ML-DFT-r2SCAN gives monoclinic Ag2TiSiO5 (P21/c, monoclinic) (remark: without LO-TO splitting) a maximum zone-center phonon frequency (no LO-TO splitting) of 982 1/cm.
ML-DFT-r2SCAN gives triclinic Cs4Rb2Cd3H12 (cesium rubidium cadmium hydride) (P1, triclinic) (remark: without LO-TO splitting) a maximum zone-center phonon frequency (no LO-TO splitting) of 1562 1/cm.
ML-DFT-r2SCAN gives tetragonal LiSr2ZnN2 (lithium strontium zinc nitride) (P42/mnm, tetragonal) (remark: without LO-TO splitting) a maximum zone-center phonon frequency (no LO-TO splitting) of 644 1/cm.
ML-DFT-r2SCAN predicts that trigonal HfTh3Cd2Pd2O14 (P3m1, trigonal) (remark: without LO-TO splitting) has a maximum zone-center phonon frequency (no LO-TO splitting) of 708 1/cm.
ML-r2SCAN+rVV10 predicts that monoclinic Ta7AgBi8Se8 (tantalum silver bismuth selenide) (Pm, monoclinic) (remark: without LO-TO splitting) has a maximum zone-center phonon frequency (no LO-TO splitting) of 254 1/cm.
ML-r2SCANh predicts that hexagonal CaZnHg2SeO2 (P63/mmc, hexagonal) (remark: without LO-TO splitting) has a maximum zone-center phonon frequency (no LO-TO splitting) of 594 1/cm.
ML-DFT-r2SCAN predicts that trigonal SrB2O3F2 (P31m, trigonal) (remark: without LO-TO splitting) has a maximum zone-center phonon frequency (no LO-TO splitting) of 1231 1/cm.
ML-r2SCAN+rVV10 gives monoclinic fergusonite-type HoNbO4 (remark: without LO-TO splitting) a maximum zone-center phonon frequency (no LO-TO splitting) of 804 1/cm.
ML-HSEsol predicts that tetragonal AgGaS2 (silver gallium sulfide) (I-42d, tetragonal) (remark: without LO-TO splitting) has a maximum zone-center phonon frequency (no LO-TO splitting) of 373 1/cm.
ML-r2SCAN+U gives tetragonal MgMn2V2O8 (magnesium manganese vanadium oxide) (I41/acd, tetragonal) (remark: without LO-TO splitting) a maximum zone-center phonon frequency (no LO-TO splitting) of 900 1/cm.
ML-r2SCANh predicts that rhombohedral SrZr2Ti4O13 (strontium zirconium titanium oxide) (R3, rhombohedral) (remark: without LO-TO splitting) has a maximum zone-center phonon frequency (no LO-TO splitting) of 812 1/cm.
ML-DFT-r2SCAN predicts that trigonal Mg3Si2Te6 (P-31c, trigonal) (remark: without LO-TO splitting) has a maximum zone-center phonon frequency (no LO-TO splitting) of 464 1/cm.
ML-r2SCAN+U gives V4I2O13 (P1) (remark: without LO-TO splitting) a maximum zone-center phonon frequency (no LO-TO splitting) of 976 1/cm.
ML-DFT-r2SCAN predicts that triclinic CaIn2SnP4 (calcium indium tin phosphide) (P1, triclinic) (remark: without LO-TO splitting) has a maximum zone-center phonon frequency (no LO-TO splitting) of 353 1/cm.
ML-r2SCAN+rVV10 predicts that tetragonal CdTl2SnP4 (cadmium thallium tin phosphide) (I-42m, tetragonal) (remark: without LO-TO splitting) has a maximum zone-center phonon frequency (no LO-TO splitting) of 343 1/cm.
ML-r2SCAN+U predicts that monoclinic SrNi3O6 (strontium nickel oxide) (C2/m, monoclinic) (remark: without LO-TO splitting) has a maximum zone-center phonon frequency (no LO-TO splitting) of 635 1/cm.